Properties predicted by machine learning for materials that may not exist (not first-principles results).

With ML-r2SCAN+rVV10, we obtain for LaGa2Ge (P4/mmm) an absorption of a small sphere in water (700 to 1350 nm) of 2.92 μm²/μm³.
With ML-r2SCAN+rVV10, we obtain for Sn3AsSSe (P2_1/m) an absorption of a small sphere in water (700 to 1350 nm) of 4.56 μm²/μm³.